# Estimates from a network trained on simulations for possibly hypothetical materials

ML-r2SCAN+rVV10 gives KMgF$_{3}$(100)/GaS(0001) (remark: this method failed a lab check) a work of separation of 0.30 J/m².

ML-r2SCAN+rVV10 gives a (11$\bar{1}$) slab of C$_{8}$H$_{8}$Br$_{2}$CoAs$_{2}$S$_{2}$ (C2/c, No. 15) (from the bulk band edges) an ionization potential of 5.52 eV.

ML-r2SCAN+rVV10 gives Ag1 K1 Se3 Th1 (Cmcm, No. 63) a hole mass of 1.19 m_e.

ML-r2SCAN+U and HSE06 predicts that Ge2CrTaO6 (Fm-3m) has an electronic permittivity of 5.66.

ML-HSE06 predicts that Bi7 Ga1 O44 Ti16 (P1, No. 1) has a predicted band gap of 3.65 eV.

ML-r2SCAN gives Ge1 Hg1 (P6$_{3}$/mmc, No. 194) an energy of formation of 0.26 eV per atom.

ML-r2SCAN gives a neutral vacancy on the ruthenium sublattice in Ba3 P3 Ru1 Sn2 (P$\bar{6}$2m, No. 189) (Ru-rich growth conditions) a defect formation energy of 0.69 eV.

ML-r2SCAN predicts that a-SiO$_{2}$ covered by Pt$_{3}$Zr (remark: a learned potential made the glass; this method failed a lab check) has an effective work function of 4.54 eV.